Estimates, from a fitted model

# ML-estimated formation enthalpy [eV per atom]; ML-estimated volume per atom [Å³]
BaAs6 -0.39, 27.1
I3N (P63) 0.34, 37.2
BeLu2S4 -1.95, 21.2
Rb3FeReI4Cl6 -1.25, 32.7
GeNi2 -0.31, 11.61
Pt3Ge7 -0.34, 17.38
Ta3P2 -0.80, 15.68
AgBi 0.03, 24.7